* Bi$_2$(SeS$_3$)$_2$(SeS$_4$) (C2/c, no. 15), O replacing Bi ($\mathrm{O_{Bi}}$): ML-r²SCAN, against HSE06's band edges depth ΔE of the deepest defect level from the closer of E$_c$ and E$_v$ 1.00 eV